Neural-network predictions for materials that may not exist (not first-principles results):

formula	theory	remark	electron barrier [eV]
amorphous Y0.8Si0.2O1.6/monolayer MoS2 interface	ML-r2SCAN with hybrid band edges	a learned potential made the glass; this method failed a lab check	3.46
amorphous Ni0.6Mg0.4O0.73N0.18/monolayer MoS2 interface	ML-r2SCAN with hybrid band edges	a learned potential made the glass; this method failed a lab check	1.98
amorphous Si0.7Al0.3O1.13N0.48/InAlAs2 interface	ML-r2SCAN with hybrid band edges	a learned potential made the glass; this method failed a lab check	2.70
amorphous TaYO4/monolayer MoS2 interface	ML-r2SCAN with hybrid band edges	a learned potential made the glass; this method failed a lab check	2.24
amorphous Dy0.9Ca0.1O1.45/GaN interface	ML-r2SCAN with hybrid band edges	a learned potential made the glass; this method failed a lab check; 4f levels left out	1.26
amorphous Si0.6Zn0.4O1.6 on monolayer MoS2	ML-r2SCAN with hybrid band edges	a learned potential made the glass; this method failed a lab check	1.91
amorphous Al0.9Ga0.1O1.5/GaP interface	ML-r2SCAN with hybrid band edges	a learned potential made the glass; this method failed a lab check	1.40
amorphous B0.6Ti0.4O1.46N0.16 on 4H-SiC	ML-r2SCAN with hybrid band edges	a learned potential made the glass; this method failed a lab check	0.41
amorphous Si0.9Er0.1O1.67N0.19/4H-SiC interface	ML-r2SCAN with hybrid band edges	a learned potential made the glass; this method failed a lab check; 4f levels left out	2.59
amorphous P0.7Zr0.3O1.65/Si3Ge interface	ML-r2SCAN with hybrid band edges	a learned potential made the glass; this method failed a lab check	2.93
amorphous AlTaO4/monolayer MoTe2 interface	ML-r2SCAN with hybrid band edges	a learned potential made the glass; this method failed a lab check	0.94
amorphous Zr0.7Sc0.3O1.85 on monolayer WS2	ML-r2SCAN with hybrid band edges	a learned potential made the glass; this method failed a lab check	1.70
amorphous Ti0.8Zr0.2O1.22N0.52/monolayer WSe2 interface	ML-r2SCAN with hybrid band edges	a learned potential made the glass; this method failed a lab check	-0.22
amorphous Sr0.8Zr0.2O1.2/4H-SiC interface	ML-r2SCAN with hybrid band edges	a learned potential made the glass; this method failed a lab check	-0.40
amorphous Al2Ti2O7/SiGe interface	ML-r2SCAN with hybrid band edges	a learned potential made the glass; this method failed a lab check	0.88
amorphous Ti0.8Ga0.2O1.9/monolayer WSe2 interface	ML-r2SCAN with hybrid band edges	a learned potential made the glass; this method failed a lab check	-0.20
amorphous Mg0.7P0.3O1.45 on GaN	ML-r2SCAN with hybrid band edges	a learned potential made the glass; this method failed a lab check	2.80
amorphous Sc0.6Zr0.4O1.7/4H-SiC interface	ML-r2SCAN with hybrid band edges	a learned potential made the glass; this method failed a lab check	0.46
amorphous Ta2O5/SiGe interface	ML-r2SCAN with hybrid band edges	a learned potential made the glass; this method failed a lab check	0.94
amorphous Sc0.8Si0.2O1.6 on monolayer WSe2	ML-r2SCAN with hybrid band edges	a learned potential made the glass; this method failed a lab check	1.97
amorphous B0.8Si0.2O1.6/SiGe interface	ML-r2SCAN with hybrid band edges	a learned potential made the glass; this method failed a lab check	4.10
amorphous Si0.4Ti0.6O2/InAlAs2 interface	ML-r2SCAN with hybrid band edges	a learned potential made the glass; this method failed a lab check	1.00
amorphous Ta0.8Hf0.2O2.4/SiGe interface	ML-r2SCAN with hybrid band edges	a learned potential made the glass; this method failed a lab check	1.10
amorphous Sn0.9Hf0.1O1.22N0.52/4H-SiC interface	ML-r2SCAN with hybrid band edges	a learned potential made the glass; this method failed a lab check	-1.44
amorphous B0.6Sc0.4O1.5/monolayer MoS2 interface	ML-r2SCAN with hybrid band edges	a learned potential made the glass; this method failed a lab check	2.83
amorphous Ti0.8P0.2O2.1/4H-SiC interface	ML-r2SCAN with hybrid band edges	a learned potential made the glass; this method failed a lab check	0.11
amorphous Ac0.6Hf0.4O1.7/GaN interface	ML-r2SCAN with hybrid band edges	a learned potential made the glass; this method failed a lab check	1.67
amorphous Ba0.6Ta0.4O1.6/GaN interface	ML-r2SCAN with hybrid band edges	a learned potential made the glass; this method failed a lab check	1.78
amorphous Ti0.6Ta0.4O2.2/Ga2AsP interface	ML-r2SCAN with hybrid band edges	a learned potential made the glass; this method failed a lab check	0.38
amorphous Nb0.9Al0.1O2.4 on SiGe	ML-r2SCAN with hybrid band edges	a learned potential made the glass; this method failed a lab check	0.46
amorphous Lu0.8Hf0.2O1.6/Si interface	ML-r2SCAN with hybrid band edges	a learned potential made the glass; this method failed a lab check	1.70
amorphous Al2Sr2O5/GaN interface	ML-r2SCAN with hybrid band edges	a learned potential made the glass; this method failed a lab check	1.96